Learned estimates of DFT results:

| formula | space group | functional | remark | result |
|---|---|---|---|---|
| CaSc2S3 | P-3m1 | ML-DFT (r2SCAN) | - | ε2^inter(1.5 eV) 5.65 |
| orthorhombic Al6Co5Cr | Cmmm | ML-DFT (r2SCAN) | - | elastic stiffness C44 153.7 GPa |
| Zn (0001) bonded to TiC (001) | - | ML-r²SCAN+rVV10 | this method failed a lab check | min(W_sep, 2γ_metal) 1.16 J m-2 |
| tetragonal CuGaMg2Se4 | I-42m | ML-DFT (r2SCAN) | - | vibrational contribution to the free energy at 600 K -162 meV per atom |